To the reader: each result here is what a machine-learned model estimates the named functional would give, not a calculation or measurement. Some random noise has been added.

Method: ML-r2SCAN+rVV10; property: work of adhesion (energy per area to part the interface into relaxed surfaces, leaving the impurity where the energy is lower); structure: the W(110)-on-Ti-ended Ti5Si3(0001) (Mn5Si3 structure) interface carrying 2.1 H atoms per square nanometre (remark: this method has passed no lab check, and failed one on pairs that react); value: 3.34 J/m².
The table lists the ML-r2SCAN relaxed separation energy per unit area for the Re(0001)/YVO4(100) (zircon structure) interface with Cr at a dose of 3.4e14 cm^-2 (remark: not checked against measurements) as 0.89 J/m2.
Note on a complex of substitutional F on the C site and a substitutional Cd atom at nearest-neighbour separation in C: complex binding energy (sum of the two neutral formation energies minus that of the neutral pair) with ML-HSE06 is 7.02 eV.
ML-HSE06 predicts the binding energy (energy released when two neutral defects form a neutral pair) for an extra vanadium atom between lattice sites and F substituting for Ge side by side in SiGe, ordered as zinc blende (the real alloy is random) to be 2.6 eV.
Evaluating the neutral complex binding energy for an interstitial S atom as a nearest neighbour of Au occupying one Si site in SiGe (F-43m) with ML-HSE06 gives about 0.9 eV.
Turning to In2O3(110) (bixbyite structure) coated with CuPd(110), with 1.2e15 Ti atoms per square centimetre at the boundary (remark: this method failed a lab check: a work of adhesion's change between two substrates), the ML-r2SCAN+rVV10 interfacial work of separation (both surfaces relaxed, impurity retained by the one that binds it more strongly) amounts to 3.4 J/m².
With the ML-r2SCAN functional, the interfacial work of separation (both surfaces relaxed, impurity retained by the one that binds it more strongly) for the Ni(111)-on-zircon-type HfSiO4(100) interface carrying Zr at a dose of 3.8e14 cm^-2 (remark: not checked against measurements) works out to about 0.8 J/m².
The ML-HSE06 prediction for the neutral-pair binding energy (positive when the pair is more stable than its separate neutral parts) of the S-on-O substitution as a nearest neighbour of the V_O defect in bixbyite In2O3 is 0.9 eV.
Within ML-HSE06, the pair binding energy (neutral charge states, negative if unbound) for rutile GeO2 with Cr at an interstitial site sitting right next to one Nb atom in an interstitial position comes to 0.62 eV.
Result for Be at a site normally held by Mg and the O monovacancy in adjacent positions in the MgO lattice, ML-HSE06 level, defect binding energy (pair and separate parts all uncharged, positive means bound): 0.2 eV.
For interstitial Ni in the first coordination shell of the F-on-O substitution in rutile GeO2, the ML-HSE06 neutral-pair binding energy is -0.28 eV.
The ML-HSE06 value of the neutral-pair binding energy for one N atom adsorbed on the sheet with substitutional Zr on the Mo site as its nearest neighbour in monolayer MoS2 is about 1.77 eV.
For O occupying one Si site in the first coordination shell of Al at an interstitial site in Si, the neutral-pair binding energy (positive when the pair is more stable than its separate neutral parts) expected from ML-HSE06 is 3.8 eV.
For a system consisting of interstitial Fe at the interface that Si(110) forms with NbH2 (remark: an idealized interface), the ML-r2SCAN interface segregation energy is -2.2 eV.
Method: ML-r2SCAN; property: work of separation after relaxation; structure: the interface between Nb(110) and baddeleyite-type HfO2(-111) containing 6.9 atoms/nm² of H (remark: not checked against measurements); value: 0.9 J/m².
The pair binding energy obtained with ML-HSE06 for substitutional Sn on the Ge site adjacent to interstitial N in Ge (Fd-3m) (remark: all defects neutral) is 0.2 eV.
For one Ti atom in an interstitial position trapped by a complex of one vacancy and four Be on adjoining lattice sites in silicon, the ML-HSE06 sequential binding energy (energy with which the preformed neutral cluster holds one further neutral interstitial) is 2.1 eV.
